Surrogate-model predictions

formula	space group	system	functional	result
monoclinic HfO2	-	In_Hf substitution paired with Y replacing a Hf atom	surrogate HSE06	binding energy in the neutral charge state 1.06 eV
α-Al2O3	R-3c	H_i-K_i complex	ML-HSE06	binding energy associated with H_i(-1) + K_i(+1) → H_i–K_i(0) 0.97 eV